crystal & space group & case & functional & ionization potential (IP) [eV] \\
\hline
C3S(11-1) slab & P2$_1$/c & - & ML-r2SCAN meta-GGA & 4.90 \\
ordered Hf$_{0.5}$Zr$_{0.5}$N$_2$O$_7$(10-10) slab & P31m & - & ML-r2SCAN meta-GGA & 8.45 \\
Rb$_2$Ge$_2$S$_5$(001) slab & C2 & - & ML-r2SCAN meta-GGA & 5.21 \\
Ra2GeO4 & Fd-3m & (110) surface & ML-r2SCAN meta-GGA & 4.02 \\
PtAlNbO$_6$(001) slab & P-1 & - & ML-r2SCAN meta-GGA & 6.84 \\
MoAl2S4 & R-3m & (01-12) surface & ML-r2SCAN+rVV10 & 5.20 \\
Li$_3$YAl$_2$C$_3$(100) slab & Imm2 & - & ML-r2SCAN meta-GGA & 3.10 \\
YP$_3$N$_6$(100) slab & Pa-3 & - & ML-r2SCAN meta-GGA & 5.96 \\
monoclinic strontium zinc tungstate(010) slab & - & - & ML-r2SCAN meta-GGA & 6.25 \\
Bi$_2$Te$_{10}$P$_8$S$_3$(110) slab & Pna2$_1$ & - & ML-r2SCAN+D4 & 5.25 \\
AlC$_2$P(010) slab & Pmc2$_1$ & - & ML-r2SCAN meta-GGA & 4.97 \\
Rb$_3$Zn$_2$F$_7$(001) slab & I4/mmm & - & ML-r2SCAN meta-GGA & 5.38 \\
Hf$_4$Zr$_2$Fe$_6$O$_{21}$(101) slab & P2$_1$2$_1$2$_1$ & - & ML-r2SCAN meta-GGA & 5.95 \\
Rb2Cu2TeSe & P3121 & (01-12) surface & ML-r2SCAN+rVV10 & 3.42 \\
Mg$_3$HfS$_4$(0001) slab & P6$_3$/mmc & - & ML-r2SCAN+rVV10 & 4.12 \\
zinc metatitanate(111) slab & Ibca & - & ML-r2SCAN meta-GGA & 6.89 \\
Cs$_2$CaP$_2$S$_6$(001) slab & P2$_1$/c & - & ML-r2SCAN+rVV10 & 4.87 \\
Cu$_2$Sc$_2$O$_5$(110) slab & Pna2$_1$ & - & ML-r2SCAN+U+rVV10 & 4.87 \\
Gd$_4$Ga$_2$O$_9$(110) slab & P-42$_1$m & - & ML-r2SCAN meta-GGA & 5.30 \\
Ni7PtBi16S32 & C2/m & (001) surface & ML-r2SCAN+rVV10 & 4.99 \\
Mg2HgTe3 & P42/mmc & (111) surface & ML-r2SCAN+rVV10 & 5.60 \\
Ba$_2$NiN$_2$(110) slab & I4/mmm & - & ML-r2SCAN meta-GGA & 3.13 \\
MgSnAs$_2$(114) slab & I-42d & - & ML-r2SCAN meta-GGA & 5.26 \\
K$_2$SbBr$_5$(101) slab & Pnma & - & ML-r2SCAN+rVV10 & 6.07 \\